amorphous Sb19As16Te65 | ML-HSE06 (remark: a learned potential made the glass) | estimated energy gap excluding band tails 1.18 eV
tetragonal KBaSbO4 (P4/nmm), (001)-oriented surface | ML-r2SCAN | DFT-r2SCAN adsorption energy of atomic chlorine 0.60 eV
cubic Ba2SrMoO6 (Fm-3m), O vacancy diffusion, ion charge: -2, path: the easiest | ML-r²SCAN+U on a learned potential's paths | E_mig 0.66 eV
triclinic GeBa7Zn8S16 (P1) | ML-r²SCANh | formation energy per atom -1.57 eV/atom
monoclinic RhZn3As3 (P21) | ML-r²SCAN+rVV10 | B0 89 GPa
trigonal Pt2Ni3 (P-3m1) | ML-r2SCAN (remark: without LO-TO splitting) | top zone-centre optical mode 246 cm^-1
orthorhombic Sr2In2O5(100) covered by tetragonal Mo2N(001) | ML-r²SCAN+rVV10 (remark: this method failed a lab check) | work of interfacial separation 2.56 J m-2
Ti2Ge3Si (Pmma), Ti migration by the vacancy mechanism, path: the easiest | ML-r²SCAN on a learned potential's paths | E_mig 2.14 eV
triclinic Na4WO5 (P-1), (010)-oriented surface | ML-r2SCAN | ionization energy 4.39 eV
tetragonal ZnSnAs2(110) covered by tetragonal Fe2B(101) | ML-r²SCAN+rVV10 (remark: this method failed a lab check) | work of interfacial separation 2.01 J m-2
hexagonal CaMg6Zn6 (P6/mmm) | ML-r2SCAN | formation energy per atom -0.13 eV/atom
AlP(110) contacted by RuGa | ML-r2SCAN | energy per unit interface area 0.82 J m-2
a-As31Si16Ga11S42 | ML-HSE06 (remark: a learned potential made the glass) | estimated energy gap excluding band tails 2.35 eV
GdCu2Ge2 (I4/mmm) | ML-r2SCAN | Drude plasma energy ħΩ_p 4.52 eV
orthorhombic NaLi3Zn2F8 (Ima2), (211)-oriented surface | ML-r2SCAN | surface energy σ 0.55 J m-2
rhombohedral Sn (R-3m), isolated Ti impurity | ML-r²SCAN+rVV10 | dissolution energy from the elemental solute 1.30 eV
junction between In0.75Al0.1875Ga0.0625As0.75Sb0.25 and In0.25Al0.0625Ga0.6875As, coherently strained to (110)-oriented GaSb | ML-HSE06 with spin–orbit coupling (remark: this method failed a lab check) | conduction band step from In0.75Al0.1875Ga0.0625As0.75Sb0.25 to In0.25Al0.0625Ga0.6875As -0.36 eV
amorphous As27Sb9Si7Te57 | ML-r²SCAN+D3 (remark: a learned potential made the glass) | formation energy per atom 0.07 eV/atom
sulvanite-type Cu3VSe4, N on the Se site (N_Se) | ML-HSE06 (remark: further charges may be stable) | ε(0/-) − Ev 0.34 eV
ZnNi (Pm-3m), (110) surface | ML-PBEsol | electron work function 4.92 eV
CuSc2CeO6 (R-3), (0001) surface | ML-r2SCAN | ionization energy 6.01 eV
diamond(001) contacted by TiB | ML-r²SCAN with HSE06 band edges (remark: this method failed a lab check) | n-SBH 3.86 eV
c-BN(110) contacted by TiSi2 | ML-r2SCAN | energy per unit interface area 3.24 J m-2
GaAs(001) contacted by NbAl3 | ML-r²SCAN with HSE06 band edges (remark: this method failed a lab check) | n-SBH 0.43 eV